Estimates for ideal, clean interfaces

Task: estimate the ML-estimated r2SCAN+rVV10 result for a film of P6<sub>3</sub>/mmc Mo<sub>2</sub>GaC (10-10) on P-3m1 Ag<sub>2</sub>F (01-11).
Answer: ideal work of separation 1.32 J/m^2

Task: estimate the ML-estimated r2SCAN+rVV10 result for Ta-terminated Ta<sub>2</sub>N (10−11) with a CuPd (110) overlayer (remark: this method has passed no lab check, and failed one on pairs that react).
Answer: ideal work of separation 4.47 J/m^2

Task: estimate the ML-estimated r2SCAN+rVV10 result for Pnma IrGe(011) on P63/mmc Nb2AlC(0001).
Answer: ideal work of separation 4.39 J/m^2

Task: estimate the ML-estimated r2SCAN+rVV10 result for Cmcm Hf3AlN(021) on P-3m1 SrMg2N2(0001) (remark: this method failed a lab check: work of separation).
Answer: ideal work of separation 2.08 J/m^2

Task: estimate the ML-estimated r2SCAN+rVV10 result for a film of P6<sub>3</sub>/mmc Ti (0001) on I-42m Cu<sub>2</sub>CdGeSe<sub>4</sub> (103) (remark: this method failed a lab check: work of separation).
Answer: ideal work of separation 3.13 J/m^2

Q: What does ML-estimated r2SCAN+rVV10 give for a film of P4/mmm TiAl (110) on P6/mmm ScB<sub>2</sub> (10-11)?
A: The ideal work of separation is 3.16 J/m^2.

Task: estimate the ML-estimated r2SCAN+rVV10 result for BaO-terminated BaSnO<sub>3</sub> (001) with a Pb (111) overlayer (remark: this method failed a lab check: a work of adhesion's change between two substrates).
Answer: ideal work of separation 0.54 J/m^2

Q: What does ML-estimated r2SCAN+rVV10 give for a film of Im-3m Cs (110) on Pnma NdRhO<sub>3</sub> (100) (remark: this method failed a lab check: work of separation)?
A: The ideal work of separation is 1.54 J/m^2.

Q: What does ML-estimated r2SCAN+rVV10 give for a film of Im-3m Mo (110) on P6<sub>3</sub>/mmc Be (0001)?
A: The ideal work of separation is 4.42 J/m^2.

Q: What does ML-estimated r2SCAN+rVV10 give for Fm-3m HoS(100) on P63/mmc TlInS2(10-10) (remark: this method failed a lab check: work of separation)?
A: The ideal work of separation is 0.96 J/m^2.

Q: What does ML-estimated r2SCAN+rVV10 give for P4/mmm TaRu(111) on P4/mmm TiAlN2(001) [rock salt (100)]?
A: The ideal work of separation is 3.37 J/m^2.

Q: What does ML-estimated r2SCAN+rVV10 give for a film of Pm-3m LuPd (110) on Cmcm DyCl<sub>3</sub> (010) (remark: this method failed a lab check: work of separation)?
A: The ideal work of separation is 0.99 J/m^2.

Task: estimate the ML-estimated r2SCAN+rVV10 result for a film of P3<sub>1</sub>21 IrGe<sub>4</sub> (10-11) on P-4m2 InGaAs<sub>2</sub> (100) [zincblende (110)] (remark: this method failed a lab check: work of separation).
Answer: ideal work of separation 0.99 J/m^2

Task: estimate the ML-estimated r2SCAN+rVV10 result for orthorhombic lanthanum chromite (110)/tetragonal La2Pd2O5(110).
Answer: ideal work of separation 1.9 J/m^2

Q: What does ML-estimated r2SCAN+rVV10 give for a film of I4/mmm TiAl<sub>3</sub> (001) on P6<sub>3</sub>/mmc TiSe (10-10)?
A: The ideal work of separation is 1.78 J/m^2.

Task: estimate the ML-estimated r2SCAN+rVV10 result for Pm-3m TaIr3(111) on Pm-3m LaMg(100).
Answer: ideal work of separation 3.34 J/m^2

Q: What does ML-estimated r2SCAN+rVV10 give for a film of P-4m2 InGaAs<sub>2</sub> (001) [zincblende (100)] on P-43n Ag<sub>3</sub>PO<sub>4</sub> (100)?
A: The ideal work of separation is 1.44 J/m^2.

Q: What does ML-estimated r2SCAN+rVV10 give for a film of Pm-3m FeRh (110) on Fd-3m Ti<sub>2</sub>C (100)?
A: The ideal work of separation is 3.59 J/m^2.

Task: estimate the ML-estimated r2SCAN+rVV10 result for a film of P4/nmm LaOBr (001) on R-3m Ba<sub>3</sub>As<sub>2</sub>O<sub>8</sub> (0001).
Answer: ideal work of separation 0.23 J/m^2

Task: estimate the ML-estimated r2SCAN+rVV10 result for a film of Fd-3m YPt<sub>2</sub> (100) on R-3m HgIn (10-14).
Answer: ideal work of separation 2.35 J/m^2

Q: What does ML-estimated r2SCAN+rVV10 give for P42/mnm TaO2(100) on Pm-3m ThRh3(100)?
A: The ideal work of separation is 2.1 J/m^2.

Task: estimate the ML-estimated r2SCAN+rVV10 result for a film of P4/mmm TiAl (001) on P6<sub>3</sub>/mmc ScTe (10-13).
Answer: ideal work of separation 2.82 J/m^2

Q: What does ML-estimated r2SCAN+rVV10 give for N-terminated tungsten carbide-type TaN (0001) with a Ce (111) overlayer (remark: this method has passed no lab check, and failed one on pairs that react)?
A: The ideal work of separation is 5.56 J/m^2.

Task: estimate the ML-estimated r2SCAN+rVV10 result for a film of P-6m2 WC (11-20) on I-4 Ni<sub>3</sub>P (101).
Answer: ideal work of separation 4.35 J/m^2

Task: estimate the ML-estimated r2SCAN+rVV10 result for a film of Pnma TiB (001) on P-62m Pd<sub>2</sub>Ge (10-10).
Answer: ideal work of separation 3.74 J/m^2

Task: estimate the ML-estimated r2SCAN+rVV10 result for a film of Pm-3m VRh<sub>3</sub> (100) on F-43m NbFeSb (100) (remark: this method failed a lab check: work of separation).
Answer: ideal work of separation 4.26 J/m^2

Task: estimate the ML-estimated r2SCAN+rVV10 result for C2/c YNbO4(010) on Pna21 BiInO3(110).
Answer: ideal work of separation 0.62 J/m^2

Q: What does ML-estimated r2SCAN+rVV10 give for R-3m PtTe(0001) on Im-3m Na(110)?
A: The ideal work of separation is 1.12 J/m^2.

Q: What does ML-estimated r2SCAN+rVV10 give for Cmc21 Bi2GeO5(110) on R-3c GaBO3(10-11)?
A: The ideal work of separation is 0.79 J/m^2.

Task: estimate the ML-estimated r2SCAN+rVV10 result for CaSnO<sub>3</sub> (001) with a Ta (110) overlayer (remark: this method failed a lab check: a work of adhesion's change between two substrates).
Answer: ideal work of separation 4.23 J/m^2

Q: What does ML-estimated r2SCAN+rVV10 give for a film of I4/mmm Tb<sub>2</sub>O<sub>2</sub>Te (103) on R-3m Bi<sub>2</sub>GeTe<sub>4</sub> (0001)?
A: The ideal work of separation is 0.38 J/m^2.

Q: What does ML-estimated r2SCAN+rVV10 give for Fm-3m ScS(100) on Pm-3n V3Sb(100)?
A: The ideal work of separation is 1.78 J/m^2.